Estimates, from a fitted model

Inset: Cs2IrO3; ML-estimated highest phonon frequency = 19.7 THz.